formula & space group & case & method & Γ_4ph as a percentage of Γ_total for heat-carrying phonons \\
\hline
CaHfN2 & Fd-3m & evaluated at temperature T = 300 K & ML-r²SCAN & 6.1 \\
Mg3ZnHgBi2Se8 & I-42m & evaluated at temperature T = 300 K & ML-r²SCAN & 19.4 \\